{"formula": "Mg3Si2NiAg5Pd3", "sg": "P-62m", "xc": "ML-DFT-r2SCAN", "incompressibility [GPa]": 112}